Neural-network predictions for possibly hypothetical materials (not first-principles results)

When a substitutional Sr impurity at the Cs site (Sr_{Cs}) in Cs₂PbO₃ (Cmcm) is calculated with ML-r2SCAN with HSE06 band edges (remark: further charges may be stable), the transition level above valence band (+1/0) is 2.76 eV. When the Ca₅Sb₃/CdS(0001̄) metal-semiconductor junction is calculated with ML-r2SCAN, the interface energy is -1.59 J/m². When the (201) surface of Ag2HgZn2 (P4/mbm) is calculated with ML-r2SCAN+rVV10, the surface energy is 1.00 J/m². When a substitutional Pb impurity at the Bi site (Pb_{Bi}) in TaAg₂BiSe₂S₃ (I4̄2d) is calculated with ML-r2SCAN+rVV10 with HSE06 band edges (remark: further charges may be stable), the transition level above valence band (+1/0) is 0.18 eV. When a cubic RbAu(110)/orthorhombic RuSb₂(110) junction is calculated with ML-r2SCAN+rVV10 with HSE06 band edges, the valence offset (film less substrate) is 0.19 eV. We ran ML-r2SCAN+rVV10 on Pnma CaSnO3(001) on P21/c XeF4(10-2) (remark: this method failed a lab check) and found that its work of separation is 1.47 J/m². We ran ML-r2SCAN on LaSbO4 (Pnna) and found that its hole mass is 4.4 m_e. When Sc3Ru2C4 (C2/m) is calculated with ML-r2SCAN, the plasma frequency is 2.86 eV. When a-SiZrSrON (23.2 at.% Si, 8.1 at.% Zr, 7.3 at.% Sr, 44.2 at.% O and 17.2 at.% N) is calculated with ML-r2SCAN+rVV10 (remark: a learned potential made the glass), the formation energy is -2.63 eV/atom. When C₇H₅CaVO₅ (P2₁/c) is calculated with ML-r2SCAN+rVV10, the formation energy is -0.99 eV per atom. When K₂Te₃ (Pnma) is calculated with ML-r2SCAN and r2SCAN+rVV10, the static dielectric constant is 12.9. We ran ML-r2SCAN with HSE06 band edges on Er3Si5 on 6H-SiC(000-1) (remark: this method failed a lab check; 4f levels left out) and found that its electron barrier is 1.74 eV.